Estimates, from a fitted model

# ML-estimated fundamental band gap [eV]; ML-estimated static dielectric constant ε_s; ML-estimated Debye θ [K]; ML-estimated bulk modulus B [gigapascals]
Ag3As0.2Sb0.8S3 | 1.95 24.8 130 28.3
Br6GeRb2Sn | 2.09 17.8 140 14.9
CsSiCo3O7 | 1.91 9.0 390 88
AgBr0.9Cl0.1 | 2.55 12.0 150 39.5
Ga0.7P0.6In0.3As0.4 | 1.80 12.5 340 77
Zn0.94Mn0.06Ga2O4 | 4.12 10.0 550 199
Se0.92S0.08 (R-3, No. 148) | 1.90 10.6 150 14.8
GaS2 | 2.73 9.0 270 30.2